Learned estimates of DFT results for possibly hypothetical materials (not calculations).

- Sc3Sb6Te9AsO2 in Immm: ML-r2SCAN cv at 298 K 0.237 J g⁻¹ K⁻¹
- ThNi₂Ge₂ in I4/mmm, tetragonal: ML-r2SCAN lowest plasmon frequency 16.0 eV